ML estimates for real and hypothetical materials

At the ML-r2SCAN level, Hf4Ta8Nb5SiC16 (space group P2/m) shows a real part of the dielectric function at 633 nm of -3.0.
At the ML-r2SCAN level, Y4In4Cu7Pt (space group P63/mmc) shows a real part of the dielectric function at 633 nm of -5.0.
At the ML-r2SCAN level, Ba2Zn3Ni4 (space group C2/m) shows a real part of the dielectric function at 633 nm of -3.5.
At the ML-r2SCAN level, Al3Co (space group Cmmm) shows a real part of the dielectric function at 633 nm of 6.8.
According to ML-r2SCAN, ScCu₂Ti intermetallic (space group Fm-3m) has a real part of the dielectric function at 633 nm of -3.1.
At the ML-r2SCAN level, the lanthanum rhodium arsenide LaRhAs (space group Pnma) shows a real part of the dielectric function at 633 nm of 7.9.
At the ML-r2SCAN level, HfMnAu2 (space group P4/mmm) shows a real part of the dielectric function at 633 nm of -3.7.
At the ML-r2SCAN level, the lithium nickel germanide LiNi₂Ge (space group Fm-3m) shows a real part of the dielectric function at 633 nm of -4.1.
At the ML-r2SCAN level, Ag2Ir5Ge4 (space group Fmmm) shows a real part of the dielectric function at 633 nm of 1.1.
According to ML-r2SCAN, Ni4NbCu5 (space group P4/mmm) has a real part of the dielectric function at 633 nm of -9.0.
According to ML-r2SCAN, BaRh₂ZnAl intermetallic (space group Imm2) has a real part of the dielectric function at 633 nm of -2.0.
At the ML-r2SCAN level, La3Zr4Nb4Al3Zn3 (space group Cmmm) shows a real part of the dielectric function at 633 nm of -2.7.